The material of interest, hexagonal Li<sub>0.88</sub>Ta<sub>3</sub>O<sub>2.62</sub>N<sub>1.38</sub> (P6<sub>3</sub>/mcm, No. 193), has an ML-estimated Debye characteristic temperature of 427 K. The material of interest, Eu5In4Bi5, has an ML-estimated Debye characteristic temperature of 166 K.